Approximate values from a learned model for materials that may not exist:

compound  space group  system  method  percentage of the inverse lifetime of heat-carrying phonons due to four-phonon collisions
Sr3Ti2O7  Cmc21  for T = 300 K  ML-r2SCAN  11.8
YbIn2O4I  P4/mmm  for T = 300 K  ML-r2SCAN  9.9
VOS3  P21/c  for T = 300 K  ML-r2SCAN+rVV10  13.0
BiInSe  P21/m  at 300 K  ML-r2SCAN+rVV10  12.4